Crystal	Functional	Barrier height Φ_Bn [eV]
Sc(0001)/Pb-terminated PbTiO3(100) interface	ML-r2SCAN+rVV10 with HSE06 band edges	0.48
Cu(001)/Y2SiO5(001) interface	ML-r2SCAN+rVV10 with HSE06 band edges	3.19
Ir(001) on Nb2O5(100) (B-type pentoxide structure)	ML-r2SCAN+rVV10 with HSE06 band edges	0.94
K(110) on HfSiO4(100) (zircon structure)	ML-r2SCAN+rVV10 with HSE06 band edges	1.52
RuAl(110) on La2SiO5(100) (X1 oxyorthosilicate structure)	ML-r2SCAN+rVV10 with HSE06 band edges	2.64
Pt3Sn(111)/baddeleyite-structured HfO2(001) interface	ML-r2SCAN+rVV10 with HSE06 band edges	2.17
Cu(111)/Na2O(111) interface	ML-r2SCAN+rVV10 with HSE06 band edges	2.56
W(110)/Ta3N5(110) interface	ML-r2SCAN+rVV10 with HSE06 band edges	0.35
V(110) on BeAl2O4(100) (olivine structure)	ML-r2SCAN+rVV10 with HSE06 band edges	4.19
Cd(0001)/CdF2(111) interface	ML-r2SCAN+rVV10 with HSE06 band edges	0.19
TiAl(101) on HfO2(210) (polar orthorhombic hafnia structure)	ML-r2SCAN+rVV10 with HSE06 band edges	1.85
RuAl(110)/Pb-terminated PbTiO3(100) interface	ML-r2SCAN+rVV10 with HSE06 band edges	1.08